| Formula | Space group | Method | Result |
|---|---|---|---|
| Sr₃Ag₄Cu₇ | C2/m | ML-r2SCAN | formation energy -0.03 eV/atom |
| Nb₂MoRh | P4/mmm | ML-r2SCAN | plasma frequency 5.19 eV |